Surrogate-model predictions

barium hydride iodide (001) [P4/nmm] on ScAlN2 (110) [Pmc2_1] [wurtzite (10-10)]
functional: ML-estimated r²SCAN+rVV10
work of separation: 0.6 J/m²

niobium diselenide (0001) [P6_3/mmc] on Ba2TiSi2O8 (110) [P4bm]
functional: ML-estimated r²SCAN+rVV10
remark: this method failed a lab check: work of separation
work of separation: 0.6 J/m²

K(110) on KCl(001) (rock salt structure)
functional: ML-estimated r²SCAN+rVV10
remark: this method failed a lab check: a work of adhesion's change between two substrates
work of separation: 0.2 J/m²

F-43m BAs(110) on Fm-3m Rb2Se(110)
functional: ML-estimated r²SCAN+rVV10
work of separation: 0.6 J/m²